Surrogate-model predictions

1. Ga2O3, Ni_i in charge state 0, β-phase: ML-predicted r2SCAN migration barrier 0.31 eV
2. CaF2 (Fm-3m), Zr migration by the interstitial mechanism, fluorite-type, charge +2: ML-predicted r2SCAN energy barrier for diffusion (excluding formation) 2.43 eV
3. GaN (P63mc), manganese migration by the interstitial mechanism, wurtzite, charge +3: estimated r2SCAN migration barrier 1.33 eV
4. ZnO (P63mc), Cr migration by the interstitial mechanism, wurtzite, charge +1: estimated HSE06 activation energy for migration 0.69 eV
5. C (Fd-3m), As_C + V_C complex [+2], diamond-cubic: ML-HSE06 energy barrier for diffusion (excluding formation) 9.11 eV
6. In2O3, H atom at an interstitial site, q = -1, bixbyite: ML-estimated r2SCAN rate-limiting migration barrier 1.32 eV
7. GaSb, Ga-site Sn with an adjacent Ga vacancy carrying total charge -1, zinc-blende: ML-predicted HSE06 rate-limiting migration barrier 1.79 eV
8. GaP (F-43m), interstitial Ta in the 0 charge state, zinc-blende: ML-predicted HSE06 kinetic barrier to long-range diffusion 1.74 eV
9. 4H-SiC, +1 state of H_Si with a neighbouring V_Si: ML-r2SCAN migration barrier 4.08 eV
10. ZrO2 (P21/c), interstitial W with charge 0, monoclinic: ML-r2SCAN activation energy for migration 2.76 eV
11. ZrSiO4 (I41/amd), Pd migration by the interstitial mechanism, zircon-type, charge +2: ML-estimated r2SCAN hopping barrier for long-range diffusion 0.81 eV
12. Sc2O3 (Ia-3), migration of interstitial Sb, bixbyite, charge -1: estimated r2SCAN kinetic barrier to long-range diffusion 1.21 eV
13. BeO (P63mc), As migration by the interstitial mechanism, wurtzite, charge -1: ML-r2SCAN energy barrier for diffusion (excluding formation) 1.36 eV
14. TiN, N-site Nb with an adjacent N vacancy, rock-salt: surrogate r2SCAN migration barrier 3.74 eV
15. InGaAs2 (P-4m2), interstitial Fe atoms [+3], ordered zinc-blende: surrogate r2SCAN energy barrier for diffusion (excluding formation) 0.81 eV
16. hafnon, HfSiO4, interstitially diffusing Ta with charge +3: ML-predicted r2SCAN energy barrier for diffusion (excluding formation) 0.73 eV
17. InP, K atom at an interstitial site in the +1 charge state, zinc-blende: ML-HSE06 diffusion barrier 1.19 eV
18. LiTaO3 (R3c), interstitial vanadium diffusion, rhombohedral, q = +5: ML-HSE migration barrier 3.16 eV
19. CdTe, substitutional Zr on the Cd sublattice diffusing with a Cd vacancy, q = 0, zinc-blende: surrogate HSE06 migration enthalpy 1.42 eV
20. Y2O3 (Ia-3), vacancy-assisted Hf on Y sites (with V_Y), q = -2, bixbyite: ML-predicted r2SCAN migration barrier 3.19 eV
21. Si2N2O, -2 state of N-site Te with an adjacent N vacancy, orthorhombic: ML-predicted HSE06 kinetic barrier to long-range diffusion 4.86 eV
22. HfZrO4, Cu interstitial with charge 0, ordered ferroelectric: surrogate HSE06 long-range migration barrier 1.22 eV
23. ZnTe (F-43m), diffusing Al interstitials carrying total charge +3, zinc-blende: ML-estimated HSE06 hopping barrier for long-range diffusion 1.14 eV
24. hcp Ti, substitutional B on the Ti sublattice diffusing with a Ti vacancy: ML-predicted r2SCAN activation energy for migration 1.17 eV